These calculated values have been blurred a little, so none is exact.

The approximate dielectric-dependent hybrid + SOC number for the hole barrier from the first layer into the second of a β-Ga₁.₇₅In₀.₂₅O₃/β-AlGa₀.₇₅In₀.₂₅O₃ heterostructure on β-Ga₂O₃(001) (remark: this method failed a lab check: barrier for holes) is about 0.11 eV.
Our approximate HSE06 + SOC estimate of the hole barrier from the first layer into the second for a ZnTe₀.₂₅Se₀.₇₅/MgSe heterostructure on InP(001) is about 1.0 eV.
For an In₀.₅Ga₀.₅As₀.₄₃₇₅P₀.₅₆₂₅/In₀.₁₂₅Al₀.₁₈₇₅Ga₀.₆₈₇₅As heterostructure on GaAs(001), the hole barrier from the first layer into the second expected from approximate HSE06 + SOC is -0.14 eV.
With the approximate HSE06 + SOC functional, the hole barrier from the first layer into the second for Hg0.25Zn0.75S0.8125Te0.1875/Zn0.625Mg0.375S0.4375Se0.5625 on GaAs(001) works out to about 0.56 eV.
Next is an In₀.₆₈₇₅Al₀.₃₁₂₅As₀.₁₈₇₅P₀.₈₁₂₅/In₀.₁₂₅Al₀.₈₇₅As₀.₈₁₂₅P₀.₁₈₇₅ heterostructure on GaAs(001), where approximate HSE06 + SOC puts the hole barrier from the first layer into the second at -0.18 eV.
The approximate HSE06 + SOC prediction for the hole barrier from the first layer into the second of an In₀.₅Ga₀.₅As₀.₃₁₂₅P₀.₆₈₇₅/ZnSe₀.₆₂₅S₀.₃₇₅ heterostructure on Ge(110) is about 0.77 eV.
Here the hole barrier from the first layer into the second for GaAs0.6875Sb0.3125/In0.3125Al0.6875As on InP(001) is given by approximate HSE06 + SOC as 0.74 eV.
